Estimates, from a fitted model

ML-estimated Debye temperature [K]:
Gd-Tm-Sn-Pd compound GdTm3Sn3Pd3 = 237
LuTePt = 204
Rb3CdPb3Br11 = 120
TeVSe = 187
Ca-Pt-Bi compound CaPtBi = 190
Rb-Zn-Bi compound RbZnBi = 159
InY2LiGe2O9 = 460
SnAsPb [F-43m] = 156
YFe2As2 = 283
yttrium indium sulfide (Y3In2S2) [R-3m] = 284
Ba0.98Be0.02CoS2 = 273
Cu-Fe-Ga-Au compound CuFeGaAu = 229
Bi-W compound Bi3W5 = 207
thallium nickel telluride (TlNi2Te2) = 162
strontium calcium cobalt arsenide (Sr0.96Ca0.04Co1.86As2) = 263
Lu-Al-Cr compound LuAl6Cr6 = 500